Properties predicted by machine learning for possibly hypothetical materials (not simulated directly)

- Pb3Sc4O12 [P-1]: ML-DFT-r2SCAN (remark: without LO-TO splitting) highest zone-center phonon 669 cm-1
- orthorhombic arsenic, single tungsten impurity atom: ML-r²SCAN+rVV10 heat of solution from its element 2.0 eV
- amorphous Sb42Ge10S48: an ML model of a learned potential density 4.3 g/cm³
- R-3m LaCuO2(01-12) on Fd-3m Si(100), fit 3: ML-r²SCAN+rVV10 with HSE06 band edges valence offset (film less substrate) -2.0 eV
- monoclinic Bi₂MgRuO₆ [P2₁/c, monoclinic]: ML-DFT-HSE06 electronic permittivity 6.5
- monoclinic SrHo₂Si₃ [Cm, monoclinic]: ML-DFT-r2SCAN bulk modulus 73 GPa
- trigonal ordered Mg₀.₁₂₅Zn₀.₈₇₅O [P3m1, trigonal]: ML-DFT-r2SCAN shear modulus 43 GPa
- monoclinic ThHf₂O₆ [C2/m, monoclinic]: ML-DFT-HSE06 static dielectric constant 17
- amorphous Si37Se31Te32: an ML model of a learned potential density 3.6 g/cm³
- LiAl4P3Te2 [I-4m2], temperature: 300: ML-r²SCAN+rVV10 mean lattice thermal conductivity with one isotope of each element at 300 K by the Boltzmann equation in r2SCAN 16 W/(m K)
- amorphous (SiO₂)₀.₆₇(GeO₂)₀.₁₇(SnO₂)₀.₁₆: ML-DFT-r2SCAN (remark: a learned potential made the glass) static dielectric constant 5.1
- In₀.₆₈₇₅Ga₀.₃₁₂₅P/Al₀.₈₇₅Ga₀.₁₂₅As₀.₀₆₂₅P₀.₉₃₇₅ heterojunction on a (110) InP substrate: ML-HSE06 + SOC (remark: this method failed a lab check) electron barrier from the first layer into the second 0.1 eV
- amorphous (Al₂O₃)₀.₄₁₇(La₂O₃)₀.₁₅₇(HfO₂)₀.₂₃₆(ZrO₂)₀.₁₈₉: ML-r²SCAN+rVV10 (remark: a learned potential made the glass) Young's modulus 123 GPa
- P-3m1 Ni2In3(10-10) on Cmc21 Cs2S3(110): ML-r²SCAN+rVV10 with HSE06 band edges (remark: this method failed a lab check) electron barrier 1.4 eV
- amorphous Ge₃₀As₆Se₆₄: ML-r²SCAN with HSE06's shift (remark: a learned potential made the glass; this method failed a lab check) estimated Tauc gap 1.5 eV
- BaMg4O5 [I-4], (110) surface: ML-DFT-r2SCAN ionization potential 4.1 eV